Q: What does ML-r²SCAN+rVV10 give for tetragonal Al2Ba9AsP7 [I-4, tetragonal]?
A: The hydrostatic bulk modulus is 41 GPa.

Q: What does ML-r²SCAN+rVV10 give for tetragonal barium diselenide [I4/mcm, tetragonal]?
A: The electron mass (in the ab plane) is 0.4 m_e.